Estimated by a model fitted to DFT

formula  space group  case  theory  remark  result
Al2O3  C2/m  +1 state of interstitially diffusing Re, θ-phase  ML-HSE06  -  hopping barrier for long-range diffusion 0.89 eV
HfO2  Pca21  complex of Ti substituting for Hf and a H atom at an interstitial site  estimated HSE06  shallow levels aren't counted  (0/-2) level measured from the valence band maximum 4.29 eV
wurtzite AlN  -  Zn on the Al sublattice paired with C substituting for Al at nearest-neighbour distance  ML-estimated HSE06  shallow levels aren't counted  ε(-3/-4) referenced to the valence band edge 5.59 eV
rutile SnO2  -  Mg_Sn-Ta_Sn complex  ML-predicted HSE06  -  E_B (neutral) 2.85 eV
hexagonal La2O3  P-3m1  nearest-neighbor pair of a V_La vacancy and I replacing an O atom  surrogate HSE06  -  complex binding energy for total charge +2 4.35 eV
rock-salt MgO  -  B interstitial, q = +1  estimated HSE06  -  migration barrier 1.88 eV
monoclinic ZrO2  -  As on Zr's site next to a vacancy of O  ML-HSE06  -  equilibrium binding energy at mid-gap 0.42 eV
4H-SiC  -  one F atom in an interstitial position and Ti on the C sublattice side by side  ML-HSE06  shallow levels aren't counted  transition level below conduction band (+3/+2) 2.77 eV
germanium  -  N atom at an interstitial site paired with interstitial O  ML-estimated HSE06  -  binding energy for all-neutral constituents 1.01 eV
h-BN  -  single Ni atom replacing B in the first coordination shell of substitutional Sr on the B site  surrogate HSE06  -  binding energy (attraction positive) for Ni_B(0) + Sr_B(+1) → Ni_B–Sr_B(+1) 1.79 eV
Hf0.5Zr0.5O2 in hafnia's polar orthorhombic form, with Hf and Zr in alternate (001) planes  -  complex of fluorine on the oxygen site and phosphorus at a hafnium site  ML-HSE06  shallow levels aren't counted  energy of the +2/0 transition above the valence band top 4.12 eV
GaP  F-43m  interstitial N [0], zinc-blende  surrogate r2SCAN  -  activation energy for migration 1.33 eV
C  Fd-3m  B on C's site next to interstitial N  estimated HSE06  -  binding energy associated with B_C(-1) + N_i(-1) → B_C–N_i(-2) -0.93 eV
BAs  F-43m  migration of interstitial Br, zinc-blende, charge +1  surrogate HSE06  -  rate-limiting migration barrier 1.66 eV
cubic In2O3  -  Mg replacing an In atom beside Be substituting for In  estimated HSE06  shallow levels aren't counted  thermodynamic 0/-1 level above the valence band 1.49 eV
β-Si3N4  -  first-neighbour pair formed by the Sn-on-Si substitution and the V_Si defect  estimated HSE06  shallow levels aren't counted  transition level above valence band (0/-1) 1.31 eV
InGaZnO4  P2/m  Si occupying one Ga site directly beside Te occupying one O site, an ordered alloy  estimated HSE06  -  binding energy (positive if they attract) (Si_Ga(+1) + Te_O(0) → Si_Ga–Te_O(+1)) 0 eV
Cu2O  Pn-3m  +3 state of Ga atom at an interstitial site, cuprite  estimated HSE06  -  diffusion barrier 0.62 eV
zinc-blende AlAs  -  +1 state of diffusing Sb interstitials  estimated r2SCAN  -  energy barrier for diffusion (excluding formation) 1.11 eV
ZB InP  -  complex of Cd replacing an In atom and Fe on the In site  ML-estimated HSE06  -  binding energy when E_F lies at the conduction band's bottom -0.31 eV
silicon  -  complex of Sb substituting for Si and a Co_i interstitial  ML-estimated HSE06  -  binding energy (attraction positive) for Sb_Si(+1) + Co_i(0) → Sb_Si–Co_i(+1) -0.11 eV
cubic CaF2  -  nearest-neighbour pair of Nb occupying one Ca site and the Al_Ca substitutional defect  surrogate HSE06  shallow levels aren't counted  E(+4/+3) − E_VBM 2.94 eV
alpha-quartz SiO2  -  first-neighbour pair formed by a single Y atom replacing Si and an extra O atom between lattice sites  surrogate HSE06  shallow levels aren't counted  transition level for +1/0 relative to the VBM 1.38 eV
bulk 2H-WS2  -  Cd_W-N_i pair  surrogate HSE06  -  fixed-charge binding energy for Cd_W(-1) + N_i(0) → Cd_W–N_i(-1) 1.32 eV
NiSi  Pnma  Cu_Si-V_Si pair, orthorhombic  estimated r2SCAN  -  activation energy for migration 1.66 eV
wurtzite BeO  -  complex of substitutional Y on the Be sublattice and an extra, interstitial Ni atom  ML-predicted HSE06  shallow levels aren't counted  ε(-1/-3) above the valence band maximum 9.13 eV
zinc-blende GaSb  -  nearest-neighbor pair of a Mn interstitial and an O atom occupying a Sb site  ML-HSE06  -  binding energy associated with O_Sb(0) + Mn_i(+1) → O_Sb–Mn_i(+1) 0.97 eV
wurtzite ZnO  P63mc  Ag on Zn's site next to interstitial Cu  ML-predicted HSE06  -  equilibrium binding energy at the valence band's top 0.24 eV
litharge-type SnO  -  Ta atom occupying a Sn site next to interstitial H  surrogate HSE06  -  E_B (neutral) -0.14 eV
wurtzite GaN  -  single F atom replacing N directly beside the N monovacancy  ML-estimated HSE06  shallow levels aren't counted  E(+1/0) − E_VBM 2.98 eV
HfSiO4  I41/amd  migration of interstitial As, zircon-type, charge +5  surrogate HSE06  -  migration barrier 1.64 eV
monoclinic Ga2O3  -  N-on-O substitution immediately neighbouring a single O interstitial  surrogate HSE06  -  reaction energy gain for N_O(-1) + O_i(-2) → N_O–O_i(-3) -0.59 eV